## F2Ga (space group #194), (11-20) slab
ML-r²SCAN results
S adsorption energy (r2SCAN): 0.27 eV

## P-3m1 Ta2C(0001) on R-3c PrH3(0001)
ML-r2SCAN+rVV10 results
remark: this method failed a lab check
ideal work of separation (W_sep): 2.79 J/m^2

## HfSiS/ML SnO junction
ML-r2SCAN+rVV10 results
unrelaxed work of adhesion: 0.25 J/m^2

## SmNiGa4 (space group #63)
ML-r²SCAN results
remark: without LO-TO splitting
maximum zone-center phonon frequency (no LO-TO splitting): 268 cm-1

## Mg3Cu8In (space group #160)
ML-r²SCAN results
remark: without LO-TO splitting
maximum zone-center phonon frequency (no LO-TO splitting): 313 cm-1

## MgSiAsP (space group #9), substitutional Nb impurity at the As site (Nb_{As})
ML-HSE results
remark: further charges may be stable
(+1/0) level relative to the valence band maximum: 0.66 eV

## a-YPS4/ML WS2 heterojunction
ML-r2SCAN with hybrid band edges results
remark: a learned potential made the glass; this method failed a lab check
conduction band offset (YPS4 minus WS2): 1.26 eV

## W (110) (Im-3m) deposited on Y2O3 (110) (Ia-3)
ML-r2SCAN+rVV10 with HSE06 band edges results
remark: this method failed a lab check
n-SBH: 1.55 eV

## MgBe2P2 (space group #164)
ML-r²SCAN results
remark: without LO-TO splitting
maximum zone-center phonon frequency (no LO-TO splitting): 525 cm-1

## amorphous TiO2 on InSb
ML-r2SCAN with hybrid band edges results
remark: a learned potential made the glass; this method failed a lab check
conduction band offset (TiO2 minus InSb): 1.68 eV

## CdRe2O8 (space group C2/m)
ML-HSE results
optical permittivity ε_opt: 2.96

## In0.75Al0.1875Ga0.0625As0.5P0.5/Al0.3125Ga0.6875As0.9375Sb0.0625 interface, pseudomorphic on InP(001)
ML-HSE06 + spin-orbit coupling results
remark: this method failed a lab check
valence band offset ΔE_v (positive if lower in Al0.3125Ga0.6875As0.9375Sb0.0625): -0.36 eV